Estimated by a model fitted to DFT

Formula & Symmetry & Case & Functional & Remark & Result \\
\hline
MgO & Fm-3m & Ge on Mg's site next to La on Mg's site & ML-HSE06 hybrid DFT & shallow levels aren't counted & transition level (+/−) above Ev 5.56 eV \\
monoclinic HfO₂ & - & iodine-silicon pair (I_O–Si_Hf) & surrogate HSE06 hybrid DFT & shallow levels aren't counted & transition level (+/−) above Ev 4.82 eV \\
wurtzite ZnO & P63mc & Ag on Zn's site next to a vacancy of Zn & surrogate HSE06 hybrid DFT & shallow levels aren't counted & donor level (+/0) above Ev 0.39 eV \\
3C-CSi & - & interstitial ruthenium (Ruᵢ) diffusion, q = +1 & ML-estimated r2SCAN meta-GGA & - & migration barrier 2.29 eV \\
cubic GaP & - & fluorine-nitrogen pair (F_P–N_P) & ML-predicted HSE06 hybrid DFT & - & pairing energy for neutral defects (energy released on pairing) 0.43 eV \\
zircon-type O₄SiZr & - & aluminum-iron pair (Al_Si–Fe_Zr) & ML-predicted HSE06 hybrid DFT & shallow levels aren't counted & double acceptor level (−/2−) above Ev 1.87 eV \\
HfO₄Zr & Pc, No. 7 & lanthanum-iron pair (La_Hf–Feᵢ), an ordered alloy & ML-estimated HSE06 hybrid DFT & - & pairing energy for La_Hf⁻ + Feᵢ⁴⁺ → (La_Hf-Feᵢ)³⁺ (energy released on pairing) 0.98 eV \\
Y3Al5O12 & Ia-3d & As migration by the interstitial mechanism, garnet, charge +3 & ML-predicted HSE06 hybrid DFT & - & migration barrier 1.14 eV \\
β-N₄Si₃ & P6₃/m, No. 176 & phosphorus-zirconium pair (P_N–Zr_Si) & ML-predicted HSE06 hybrid DFT & shallow levels aren't counted & donor level (+/0) above Ev 1.27 eV \\
diamond-cubic Ge & Fd-3m, No. 227 & sulfur-oxygen pair (S_Ge–Oᵢ) & surrogate HSE06 hybrid DFT & shallow levels aren't counted & double donor level (2+/+) above Ev 0.28 eV \\
rutile O₂Sn & - & aluminum-sodium pair (Al_Sn–Na_Sn) & estimated HSE06 hybrid DFT & - & pairing energy for neutral defects (energy released on pairing) 1.38 eV \\
rutile O₂Ti & - & interstitial germanium (Geᵢ) diffusion, q = +2 & ML-predicted HSE06 hybrid DFT & - & migration barrier 1.12 eV \\
diamond cubic Si & Fd-3m & interstitial Fe next to interstitial Na & ML-HSE06 hybrid DFT & - & pairing energy for Fermi level at the valence band maximum (energy released on pairing) -0.25 eV \\
HfSiO4 & I41/amd & Se migration by the vacancy mechanism, zircon-type, on O's site, paired with a vacancy of O, charge 0 & estimated r2SCAN meta-GGA & - & migration barrier 4.26 eV \\
WS2 & P63/mmc & Se migration by the interstitial mechanism, bulk 2H, charge +2 & surrogate HSE06 hybrid DFT & - & migration barrier 1.18 eV \\
GaInO₄Zn & P2/m, No. 10 & lithium-tungsten pair (Li_Ga–W_In), an ordered alloy & ML-estimated HSE06 hybrid DFT & shallow levels aren't counted & donor level (+/0) above Ev 2.67 eV \\
zinc-blende ZnSe & F-43m & Al on Zn's site next to Sb on Zn's site & surrogate HSE06 hybrid DFT & - & pairing energy for neutral defects (energy released on pairing) 0.92 eV \\
alpha-Al₂O₃ & R-3c, No. 167 & carbon-tellurium pair (C_O–Te_O) & estimated HSE06 hybrid DFT & shallow levels aren't counted & transition level (2+/0) above Ev 3.21 eV \\
α-quartz O₂Si & - & magnesium-oxygen pair (Mg_Si–Oᵢ) & ML-HSE06 hybrid DFT & shallow levels aren't counted & transition level (2−/4−) below Ec 1.91 eV \\
wurtzite AlN & - & potassium-sodium pair (Kᵢ–Naᵢ) & ML-HSE06 hybrid DFT & - & pairing energy for neutral defects (energy released on pairing) 1.44 eV \\
monoclinic O₂Zr & P2₁/c, No. 14 & calcium-oxygen pair (Ca_Zr–Oᵢ) & ML-estimated HSE06 hybrid DFT & shallow levels aren't counted & donor level (+/0) above Ev 0.84 eV \\
antiferrodistortive O₃SrTi & - & aluminum-carbon pair (Al_Sr–C_O) & ML-HSE06 hybrid DFT & shallow levels aren't counted & transition level (5+/3+) above Ev 2.69 eV \\
cubic SZn & - & chlorine-potassium pair (Cl_S–Kᵢ) & estimated HSE06 hybrid DFT & shallow levels aren't counted & transition level (2+/0) above Ev 2.59 eV \\
rutile GeO₂ & - & interstitial iodine (Iᵢ) diffusion, q = +1 & ML-r2SCAN meta-GGA & - & migration barrier 0.74 eV \\